Neural-network predictions for possibly hypothetical materials

We ran ML-r2SCAN+rVV10 on non-crystalline Ta$_{0.13}$Ge$_{0.05}$Si$_{0.26}$Se$_{0.56}$ (remark: a learned potential made the glass) and found that its mass density (ρ) is 4.49 g/cm3.